Surrogate-model predictions

## film of cubic FeRh(111) on hexagonal YCu₅(11-21)
ML-predicted r²SCAN+rVV10 results
work of separation (WoS): 3.24 J m-2

## P6/mmm ZrB2(10-11) on Pbam Bi2Al4O9(010)
ML-predicted r²SCAN+rVV10 results
remark: this method failed a lab check: work of separation
work of separation (WoS): 0.78 J m-2

## WO₂(100) with a Mg(0001) overlayer
ML-predicted r²SCAN+rVV10 results
remark: this method has passed no lab check, and failed one on pairs that react
interfacial cleavage energy: 1.53 J m-2

## P63/mmc Hf(0001) on Im-3m Li(111)
ML-predicted r²SCAN+rVV10 results
work of separation (WoS): 1.77 J m-2

## film of orthorhombic SrSn(111) on trigonal Sc₂C(01-11)
ML-predicted r²SCAN+rVV10 results
work of separation (WoS): 1.54 J m-2

## RuSi(110) with a TiAl(101) overlayer
ML-predicted r²SCAN+rVV10 results
remark: this method has passed no lab check, and failed one on pairs that react
interfacial cleavage energy: 3.67 J m-2

## film of cubic ErSb(100) on trigonal SrMg₂Bi₂(0001)
ML-predicted r²SCAN+rVV10 results
remark: this method failed a lab check: work of separation
work of separation (WoS): 0.85 J m-2

## P-6m2 ZrTe(10-10) on Fm-3m BaSe(100)
ML-predicted r²SCAN+rVV10 results
remark: this method failed a lab check: work of separation
work of separation (WoS): 0.33 J m-2

## film of rhombohedral PdCoO₂(01-15) on orthorhombic IrGe(011)
ML-predicted r²SCAN+rVV10 results
work of separation (WoS): 2.39 J m-2

## film of rock-salt ErAs(100) on cubic GaAs(100)
ML-predicted r²SCAN+rVV10 results
remark: this method failed a lab check: work of separation
work of separation (WoS): 1.16 J m-2

## F-43m ZnSe(110) on Fm-3m NaBr(110)
ML-predicted r²SCAN+rVV10 results
work of separation (WoS): 0.63 J m-2

## I4/mmm Sr4As2O(001) on C2/m HgCdO2(11-1)
ML-predicted r²SCAN+rVV10 results
work of separation (WoS): 1.25 J m-2

## film of cubic ScPtSb(110) on tetragonal CuAlS₂(110)
ML-predicted r²SCAN+rVV10 results
work of separation (WoS): 1 J m-2

## film of hexagonal Ru(10-10) on cubic LaPd₃(100)
ML-predicted r²SCAN+rVV10 results
work of separation (WoS): 3.71 J m-2

## film of tetragonal TaO₂(100) on tetragonal Sr₄P₂O(101)
ML-predicted r²SCAN+rVV10 results
remark: this method failed a lab check: work of separation
work of separation (WoS): 0.98 J m-2

## C-terminated Ti₃AlC(111) with an Ir(001) overlayer
ML-predicted r²SCAN+rVV10 results
remark: this method has passed no lab check, and failed one on pairs that react
interfacial cleavage energy: 5.69 J m-2

## film of cubic CoSi₂(111) on orthorhombic NiGe(001)
ML-predicted r²SCAN+rVV10 results
work of separation (WoS): 2.3 J m-2

## film of tetragonal SrGa₄(103) on cubic AuZn(110)
ML-predicted r²SCAN+rVV10 results
work of separation (WoS): 1.73 J m-2

## film of orthorhombic NiGe(001) on tetragonal FePt(001)
ML-predicted r²SCAN+rVV10 results
work of separation (WoS): 3.27 J m-2

## film of cubic ScPd₃(100) on cubic Rb₂Se(111)
ML-predicted r²SCAN+rVV10 results
remark: this method failed a lab check: work of separation
work of separation (WoS): 0.78 J m-2

## Fm-3m Al(110) on Pm-3m YZn(100)
ML-predicted r²SCAN+rVV10 results
work of separation (WoS): 2.53 J m-2

## film of tetragonal Nb₄N₅(100) on tetragonal Nb₅Te₄(100)
ML-predicted r²SCAN+rVV10 results
work of separation (WoS): 0.63 J m-2

## film of bcc W(110) on hexagonal BN(0001)
ML-predicted r²SCAN+rVV10 results
remark: this method failed a lab check: work of separation
work of separation (WoS): 0.96 J m-2

## WO₃(001) with a Mo(110) overlayer
ML-predicted r²SCAN+rVV10 results
remark: this method failed a lab check: a work of adhesion's change between two substrates
interfacial cleavage energy: 1.96 J m-2